# ML estimates for materials that may not exist (not calculations)

ML-r2SCAN+rVV10 run on PtHf6Mo11O48 (Cm) finished: predicted band gap = 1.45 eV